Estimated by a model fitted to DFT

P-3m1 Ta2C(01-11) on P42/n Zr3Ge(100) by ML-predicted r2SCAN+rVV10 -> separation work 3.53 J/m2
P-6m2 WC(10-10) on I4/mcm CoSn2(110) by ML-predicted r2SCAN+rVV10 -> separation work 2.48 J/m2
NbSi$_2$(0001) covered by Ca(111) by ML-predicted r2SCAN+rVV10 (remark: this method has passed no lab check, and failed one on pairs that react) -> ideal work of separation (W$_{sep}$) 2.29 J/m2
I4/mmm OsAl2(001) on P-3m1 HfSe2(0001) by ML-predicted r2SCAN+rVV10 -> separation work 0.99 J/m2
CrB$_4$(001)/Ta$_2$C(0001) interface by ML-predicted r2SCAN+rVV10 -> separation work 5.44 J/m2
Au(111)/SiSe$_2$(110) interface by ML-predicted r2SCAN+rVV10 (remark: this method failed a lab check: work of separation) -> separation work 0.36 J/m2
MgS(100)/CaZnF$_4$(101) interface by ML-predicted r2SCAN+rVV10 -> separation work 0.92 J/m2
PtAl(111)/Mo$_2$C(101) interface by ML-predicted r2SCAN+rVV10 -> separation work 4.02 J/m2
Mg(10-10)/Cr$_3$C(001) interface by ML-predicted r2SCAN+rVV10 -> separation work 3.14 J/m2
CsS(011)/CaSO$_4$(100) interface by ML-predicted r2SCAN+rVV10 -> separation work 0.31 J/m2
Cu(111)/hexagonal CdSe(0001)A interface by ML-predicted r2SCAN+rVV10 (remark: this method failed a lab check: work of separation) -> separation work 1.31 J/m2
PrCd(100)/InBi(001) interface by ML-predicted r2SCAN+rVV10 -> separation work 1.73 J/m2
Tm(0001)/Nb$_3$Pt(111) interface by ML-predicted r2SCAN+rVV10 -> separation work 3.73 J/m2
Fm-3m ErAs(100) on I4/mmm TaNi2(001) by ML-predicted r2SCAN+rVV10 -> separation work 2.51 J/m2
Y$_5$Si$_3$(0001)/CuAl$_2$(110) interface by ML-predicted r2SCAN+rVV10 -> separation work 2.86 J/m2
K$_2$Pt(110)/SrO(100) interface by ML-predicted r2SCAN+rVV10 -> separation work 0.52 J/m2